Surrogate-model predictions

Pnnm RuSb2(110) on R-3m Sr3V2O8(01-12) by ML-r2SCAN+rVV10 => work of separation 0.6 J/m²